A fitted model's guesses for real and hypothetical materials.

Crystal, Symmetry, System, Functional, Remark, Result
Sn, I41/amd, dilute Pt solute, ML-r2SCAN, -, solution enthalpy referenced to the pure solute element -0.5 eV
film of bcc Ta(100) on P-AuBr(001), -, -, ML-r2SCAN+rVV10 with HSE06 band edges, this method failed a lab check, Schottky barrier height for electrons 1.9 eV
"junction between GaAs1−xSbx (x = 0.5) and In0.125Al0.25Ga0.625As0.3125P0.6875, (001) orientation, at the in-plane lattice constant of InP", -, -, ML-HSE06 + spin-orbit coupling, this method failed a lab check, CBO (In0.125Al0.25Ga0.625As0.3125P0.6875 − GaAs0.5Sb0.5) 0.1 eV
InSb2S4Cl homobilayer, -, -, ML-r2SCAN+rVV10, this method failed a lab check, interfacial work of separation 0.41 J/m2
monolayer α-In2Se3 (tetrahedral In down) on Zr(10-10), -, -, ML-r2SCAN+rVV10, -, work of separation without relaxation 6.1 J/m2
CaAsS3, "P2/m, No. 10", -, ML-HSE06, -, estimated VBM–CBM gap 2.9 eV
monolayer antimonene on Re(0001), -, -, ML-r2SCAN+rVV10, -, work of separation without relaxation 1.6 J/m2
Ra3LaGa2O9, "P-3m1, No. 164", -, ML-r2SCAN+U, -, K0 116 GPa
Cs2TiS3O12, "R-3m, No. 166", (0001) surface plane, an ML model of the study of adsorption in HSE06+D4 (starting from r2SCAN's structures), -, NH3 adsorption energy (HSE06+D4) -1.1 eV
YNiIn2, Cmcm, -, ML-r2SCAN, -, average linear thermal expansion coefficient at room temperature 13 ppm/K
amorphous 31.6Y2O3·53.9SiO2·14.5MgO, -, -, an ML model of a learned potential, -, mass density 3.9 g cm⁻³
orthorhombic Pd3B(110)/orthorhombic BaZnOS(010) stack, -, -, ML-r2SCAN+rVV10, this method failed a lab check, separation work 1.2 J/m2